Estimates from a network trained on simulations (not simulated directly):

crystal, symmetry, functional, interband part of Im ε(ω) at a photon energy of 0.5 eV
PtRuY4, "F-43m, No. 216", ML-r2SCAN, 71
ordered Sn3MoAs5.25P0.75, "Ama2, No. 40", ML-r²SCAN+rVV10, 10.6
Ca3Ge2La, "Pmc2_1, No. 26", ML-r2SCAN, 11.8
Ga3Zr2, "P4/m, No. 83", ML-r2SCAN, 50
MgMn2NV, "P4/mmm, No. 123", ML-r2SCAN, 28.6
Ga2HfPt2, "P4mm, No. 99", ML-r2SCAN, 38.3
MoNiSc2, "P4/mmm, No. 123", ML-r2SCAN, 77
GaNi3Si4Y2, "P-4m2, No. 115", ML-r2SCAN, 43.6
Ga3PZr5, "P6_3/mcm, No. 193", ML-r2SCAN, 49
AuCaGa3GeSc, "Pnma, No. 62", ML-r2SCAN, 48
Au6Mg2Pd11Ti3, "P4/nmm, No. 129", ML-r2SCAN, 55
Ga4Ni3Pt, "R3, No. 146", ML-r2SCAN, 38.8
B4Ca2Co2Ir3, "Fmmm, No. 69", ML-r2SCAN, 29.8
HfZn9Ga14Pt8, Fm-3m, ML-r2SCAN, 95
Hf3OW, "Pm-3m, No. 221", ML-r2SCAN, 38.1
Ga2InPd4Sc2Y, "P2/m, No. 10", ML-r2SCAN, 68
CaInMgZn, "F-43m, No. 216", ML-r2SCAN, 22.1
Sc2NiPd2Cu, Ibam, ML-r2SCAN, 59
LaNb, "P6_3/mmc, No. 194", ML-r2SCAN, 83
Ag5Mg4Sb, "P4/m, No. 83", ML-r2SCAN, 86
BiCuSb2, "P4/nmm, No. 129", ML-r²SCAN+rVV10, 104
AlCu2In2Sr, "Cmcm, No. 63", ML-r2SCAN, 28.9
La2Cu3PtAl4, P-4m2, ML-r2SCAN, 84
Cu6Ir2NiSc3Ti2, "Cmmm, No. 65", ML-r2SCAN, 61
Ca3Zn2Ni8B2As7, Pm, ML-r2SCAN, 54
NiSn7Y2, "I-4c2, No. 120", ML-r2SCAN, 97
As4Fe7Y3, "C2/m, No. 12", ML-r2SCAN, 46
Pd4Zn3Bi, P4/mmm, ML-r2SCAN, 80
B48NbTiZr2, "R-3m, No. 166", ML-r2SCAN, 33.3
Al6HfSi2, "C2/m, No. 12", ML-r2SCAN, 110
La5MnPtSe6, "I4/m, No. 87", ML-r²SCAN+rVV10, 16.2
Y3Al2Au, P-3m1, ML-r2SCAN, 32.3